Surrogate-model predictions

Task: estimate the ML-estimated r2SCAN+rVV10 result for hexagonal TiB2(10-12)/cubic TiPtSn(110) (remark: this method failed a lab check: work of separation).
Answer: ideal work of separation (W_sep) 3.53 J m⁻²

Q: What does ML-estimated r2SCAN+rVV10 give for cubic Ir(110)/tetragonal TiAl(101)?
A: The ideal work of separation (W_sep) is 5.6 J m⁻².

Q: What does ML-estimated r2SCAN+rVV10 give for orthorhombic NiFe2O4(100) [spinel (110)]/tetragonal BaSrTi2O6(100) [perovskite (110)]?
A: The ideal work of separation (W_sep) is 2.59 J m⁻².

Task: estimate the ML-estimated r2SCAN+rVV10 result for tetragonal Hf5Te4(110)/fcc Cu(110).
Answer: ideal work of separation (W_sep) 1.97 J m⁻²

Q: What does ML-estimated r2SCAN+rVV10 give for fcc Cu(100)/SiO2(100) [I-42d] (remark: this method failed a lab check: work of separation)?
A: The ideal work of separation (W_sep) is 1.75 J m⁻².

Q: What does ML-estimated r2SCAN+rVV10 give for HfO2(010) [Pbca]/cubic antiperovskite Sr3BiN(110)?
A: The ideal work of separation (W_sep) is 1.06 J m⁻².

Q: What does ML-estimated r2SCAN+rVV10 give for the Sr(001)/B-terminated aluminium diboride-structured MgB2(0001) interface (remark: this method has passed no lab check, and failed one on pairs that react)?
A: The separation work is 2.74 J m⁻².

Q: What does ML-estimated r2SCAN+rVV10 give for tetragonal CuAlS2(110)/monoclinic Cu2GeS3(010)?
A: The ideal work of separation (W_sep) is 1.45 J m⁻².

Task: estimate the ML-estimated r2SCAN+rVV10 result for trigonal CaMg2Sb2(0001)/hexagonal BeO(0001)B.
Answer: ideal work of separation (W_sep) 1.13 J m⁻²

Q: What does ML-estimated r2SCAN+rVV10 give for fcc Cu(111)/cubic CsBr(110) (remark: this method failed a lab check: work of separation)?
A: The ideal work of separation (W_sep) is 0.38 J m⁻².

Q: What does ML-estimated r2SCAN+rVV10 give for B2 HoHg(111)/trigonal Ti3O(0001)?
A: The ideal work of separation (W_sep) is 3.16 J m⁻².

Q: What does ML-estimated r2SCAN+rVV10 give for orthorhombic Ta5B6(010)/rhombohedral RbLuO2(10-14) (remark: this method failed a lab check: work of separation)?
A: The ideal work of separation (W_sep) is 1.35 J m⁻².